Task: estimate the ML-r2SCAN+rVV10 result for cubic SrTe(100) deposited on SiC(100) [F-43m] (remark: this method failed a lab check).
Answer: W_sep 1.81 J/m2

Q: What does ML-r2SCAN+rVV10 give for orthorhombic W2C(111) deposited on orthorhombic Ca3Ti2O7(100) (remark: this method failed a lab check)?
A: The W_sep is 2.14 J/m2.

Task: estimate the ML-r2SCAN+rVV10 result for tetragonal NiF2(101) deposited on hexagonal CaTa4O11(11-20) (remark: this method failed a lab check).
Answer: W_sep 1.28 J/m2

Task: estimate the ML-r2SCAN+rVV10 result for Fm-3m NaCl(110) on P-3m1 SrMg2As2(10-11) (remark: this method failed a lab check).
Answer: W_sep 0.47 J/m2

Task: estimate the ML-r2SCAN+rVV10 result for cubic PrPt2(111) deposited on hexagonal TiSe(10-10), lattice match 2 (remark: this method failed a lab check).
Answer: W_sep 2.02 J/m2

Task: estimate the ML-r2SCAN+rVV10 result for P4/mmm MnPd(001) on Fm-3m GeTe(100) (remark: this method failed a lab check).
Answer: W_sep 1.95 J/m2

Q: What does ML-r2SCAN+rVV10 give for Fm-3m NaI(110) on Fm-3m ZrO2(110) (remark: this method failed a lab check)?
A: The W_sep is 0.65 J/m2.

Task: estimate the ML-r2SCAN+rVV10 result for cubic Au(111) deposited on orthorhombic RuGa2(001) (remark: this method failed a lab check).
Answer: W_sep 2.55 J/m2

Q: What does ML-r2SCAN+rVV10 give for orthorhombic Sr2In2O5(100) deposited on cubic ZnAl2O4(100), lattice match 2 (remark: this method failed a lab check)?
A: The W_sep is 3.53 J/m2.

Q: What does ML-r2SCAN+rVV10 give for Im-3m W(110) on Cmmm Nb5B6(010) (remark: this method failed a lab check)?
A: The W_sep is 5.52 J/m2.

Task: estimate the ML-r2SCAN+rVV10 result for Fd-3m ZnRh2O4(100) on I4mm Pb2ZrTiO6(110) [perovskite (100)] (remark: this method failed a lab check).
Answer: W_sep 2.15 J/m2

Q: What does ML-r2SCAN+rVV10 give for monoclinic Pt3Si(11-1) deposited on cubic YNiSb(110), lattice match 2 (remark: this method failed a lab check)?
A: The W_sep is 2.91 J/m2.

Task: estimate the ML-r2SCAN+rVV10 result for tetragonal Ba2ZrO4(001) deposited on cubic Ge(110) (remark: this method failed a lab check).
Answer: W_sep 0.70 J/m2

Q: What does ML-r2SCAN+rVV10 give for cubic Na(100) deposited on tetragonal MgSiAs2(110) (remark: this method failed a lab check)?
A: The W_sep is 0.91 J/m2.

Task: estimate the ML-r2SCAN+rVV10 result for trigonal Hf2N2S(01-11) deposited on tetragonal CaHBr(001) (remark: this method failed a lab check).
Answer: W_sep 0.29 J/m2

Q: What does ML-r2SCAN+rVV10 give for Pm-3m TbMg(100) on P63/mmc Co(10-10) (remark: this method failed a lab check)?
A: The W_sep is 3.42 J/m2.

Q: What does ML-r2SCAN+rVV10 give for orthorhombic Sr2Ta2O7(010) deposited on cubic ZrW2(111) (remark: this method failed a lab check)?
A: The W_sep is 2.35 J/m2.

Task: estimate the ML-r2SCAN+rVV10 result for tetragonal NbP(001) deposited on rhombohedral CuRhO2(10-14), lattice match 2 (remark: this method failed a lab check).
Answer: W_sep 4.14 J/m2

Q: What does ML-r2SCAN+rVV10 give for hexagonal Hf(0001) deposited on cubic Co2MnSi(111) (remark: this method failed a lab check)?
A: The W_sep is 4.94 J/m2.

Task: estimate the ML-r2SCAN+rVV10 result for Fm-3m TiC(100) on I-42d AgInTe2(001) (remark: this method failed a lab check).
Answer: W_sep 0.66 J/m2

Task: estimate the ML-r2SCAN+rVV10 result for Fm-3m PbS(100) on Fm-3m ScN(100) (remark: this method failed a lab check).
Answer: W_sep 0.66 J/m2

Q: What does ML-r2SCAN+rVV10 give for hexagonal GdInO3(11-20) deposited on cubic SnF3(110), lattice match 2 (remark: this method failed a lab check)?
A: The W_sep is 1.09 J/m2.

Q: What does ML-r2SCAN+rVV10 give for cubic Au(111) deposited on cubic SrPo(100) (remark: this method failed a lab check)?
A: The W_sep is 0.98 J/m2.

Q: What does ML-r2SCAN+rVV10 give for tetragonal Ti5Se4(100) deposited on orthorhombic V2MoO8(010) (remark: this method failed a lab check)?
A: The W_sep is 1.82 J/m2.